Values estimated by a neural network for possibly hypothetical materials (not calculations):

formula & method & valence offset (film less substrate) [eV] \\
\hline
orthorhombic BiVO$_4$(010)/cubic Ge(100) interface & ML-r2SCAN+rVV10 with HSE06 band edges & -3.29 \\
F-43m AlAs(110) on P21/m Bi2In4S9(101), fit 2 & ML-r2SCAN+rVV10 with HSE06 band edges & 0.84 \\
orthorhombic BaNb$_2$O$_6$(021)/trigonal BaMg$_2$P$_2$(10$\bar{1}$1) interface & ML-r2SCAN+rVV10 with HSE06 band edges & -3.68 \\
cubic BaS(100)/cubic MgO(100) interface, lattice match 2 & ML-r2SCAN+rVV10 with HSE06 band edges & 1.19 \\
F-43m BeTe(111)A on P-3m1 ZrS2(0001), fit 2 & ML-r2SCAN+rVV10 with HSE06 band edges & 1.25 \\
tetragonal ZrO$_2$(100)/tetragonal ZnGa$_2$S$_4$(100) interface & ML-r2SCAN+rVV10 with HSE06 band edges & 0.71 \\
monoclinic Al$_2$O$_3$(100)/orthorhombic Cs$_2$S(100) interface & ML-r2SCAN+rVV10 with HSE06 band edges & -4.26 \\
cubic Mg$_3$P$_2$(110)/tetragonal InGaAs$_2$(001) [zincblende (100)] interface & ML-r2SCAN+rVV10 with HSE06 band edges & -1.18 \\
tetragonal InGaSb$_2$(112) [zincblende (110)]/rhombohedral SbI$_3$(0001) interface & ML-r2SCAN+rVV10 with HSE06 band edges & 1.83 \\
R-3m KYS2(10-11) on P63/mmc MoTe2(0001), fit 2 & ML-r2SCAN+rVV10 with HSE06 band edges & -0.68 \\
cubic KBr(100)/tetragonal MgGeAs$_2$(001) interface & ML-r2SCAN+rVV10 with HSE06 band edges & -2.76 \\
P63mc CdS(10-10) on Fd-3m Si(111) & ML-r2SCAN+rVV10 with HSE06 band edges & -1.38 \\